Properties predicted by machine learning for materials that may not exist (not simulated directly)

Compound  Method  Remark  V_t shift [V]
amorphous SiO2/HfO2 interface modified by an oxide layer of 75 at.% Ti and 25 at.% Ho on a cation basis  ML-r2SCAN meta-GGA  a learned potential made the glass; this method failed a lab check; the HfO2 is largely crystalline  -0.11
amorphous SiO2–HfO2 dielectric stack whose Ba–Lu–O interlayer contains 10.9×10¹⁴ cations per square centimetre (50% Ba and 50% Lu)  ML-r2SCAN meta-GGA  a learned potential made the glass; this method failed a lab check; the HfO2 is largely crystalline  -0.87
amorphous SiO2/HfO2 interface modified by an oxide layer of 75 at.% Sr and 25 at.% Li on a cation basis  ML-r2SCAN meta-GGA  a learned potential made the glass; this method failed a lab check; the HfO2 is largely crystalline  -1.13
amorphous SiO2/HfO2 interface modified by an oxide layer of 50 at.% Po and 50 at.% Ra on a cation basis  ML-r2SCAN meta-GGA  a learned potential made the glass; this method failed a lab check; the HfO2 is largely crystalline  -1.32
amorphous SiO2/HfO2 interface modified by an oxide layer of 75 at.% Zn and 25 at.% P on a cation basis  ML-r2SCAN meta-GGA  a learned potential made the glass; this method failed a lab check; the HfO2 is largely crystalline  -0.28
amorphous SiO2/HfO2 interface modified by an oxide layer of 50 at.% Al and 50 at.% Sm on a cation basis  ML-r2SCAN meta-GGA  a learned potential made the glass; this method failed a lab check; the HfO2 is largely crystalline  -0.25
amorphous SiO2/HfO2 with an oxide layer of 75% Ga and 25% Hg  ML-r2SCAN meta-GGA  a learned potential made the glass; this method failed a lab check; the HfO2 is largely crystalline  -0.29
amorphous SiO2/HfO2 interface modified by an oxide layer of 75 at.% Ra and 25 at.% Li on a cation basis  ML-r2SCAN meta-GGA  a learned potential made the glass; this method failed a lab check; the HfO2 is largely crystalline  -1.18
amorphous SiO2/HfO2 interface modified by an oxide layer of 75 at.% Nb and 25 at.% Pm on a cation basis  ML-r2SCAN meta-GGA  a learned potential made the glass; this method failed a lab check; the HfO2 is largely crystalline  -0.23
amorphous SiO2/HfO2 interface modified by an oxide layer of 50 at.% Ag and 50 at.% B on a cation basis  ML-r2SCAN meta-GGA  a learned potential made the glass; this method failed a lab check; the HfO2 is largely crystalline  -0.80
amorphous SiO2/HfO2 with an oxide layer of 75% In and 25% Tl  ML-r2SCAN meta-GGA  a learned potential made the glass; this method failed a lab check; the HfO2 is largely crystalline  -0.51
amorphous SiO2/HfO2 interface modified by an oxide layer of 75 at.% P and 25 at.% Sm on a cation basis  ML-r2SCAN meta-GGA  a learned potential made the glass; this method failed a lab check; the HfO2 is largely crystalline  -0.46